# Output of a DFT surrogate for known or invented materials (not first-principles results)

Q: What does ML-HSE06, on the structure from r2SCAN give for orthorhombic CeHfTi$_4$O$_{12}$ (cerium hafnium titanium oxide) (Imm2)?
A: The ion-clamped dielectric constant from the HSE06 hybrid functional is 5.46.

Task: estimate the ML-r2SCAN+U and HSE06 result for cubic Mg$_3$Co$_4$Si$_3$O$_{12}$S (P$\bar{4}$3n).
Answer: ε$_∞$ 2.87

Task: estimate the ML-HSE06 result for rhombohedral Ba$_6$CdSn(AlO$_3$)$_6$ (R$\bar{3}$).
Answer: ε$_∞$ 3.14

Q: What does ML-r2SCAN give for orthorhombic KAuSe (potassium gold selenide) (Cmcm)?
A: The ion-clamped dielectric constant (r²SCAN) is 4.72.

Q: What does ML-r2SCAN give for monoclinic KSmN$_2$S$_6$ (P2$_1$)?
A: The ε$_∞$ is 4.30.

Task: estimate the ML-r2SCAN result for trigonal Cs$_2$Cu$_2$PtTe$_6$ (cesium copper platinum telluride) (P$\bar{3}$1m).
Answer: ion-clamped dielectric constant (r²SCAN) 13.6

Q: What does ML-HSE06 give for Na3WO4Br (P4/nmm)?
A: The ε$_∞$ is 2.58.

Task: estimate the ML-r2SCAN+U and HSE06 result for monoclinic potassium tetrafluorocobaltate(II) (K$_2$CoF$_4$) (C2/m).
Answer: ε$_∞$ 2.07

Task: estimate the ML-r2SCAN result for trigonal Sb$_3$SI$_4$Cl$_3$ (P3m1).
Answer: ion-clamped dielectric constant (r²SCAN) 6.09

Q: What does ML-HSE06 give for monoclinic Lu$_8$Hf$_3$Se$_{18}$ (lutetium hafnium selenide) (Cm)?
A: The ε$_∞$ is 6.73.

Q: What does ML-r2SCAN and r2SCAN+rVV10 give for orthorhombic Li$_7$BiS$_2$ (lithium bismuth sulfide) (Pnma)?
A: The ε$_∞$ is 5.77.

Q: What does ML-r2SCAN give for trigonal CaV$_2$ZnO$_2$F$_{10}$ (P3)?
A: The ε$_∞$ is 2.42.